Estimates from a network trained on simulations for known or invented materials

AlGe3N5 (R-3, rhombohedral) by ML-r2SCAN meta-GGA => enthalpy of formation -0.38 eV per atom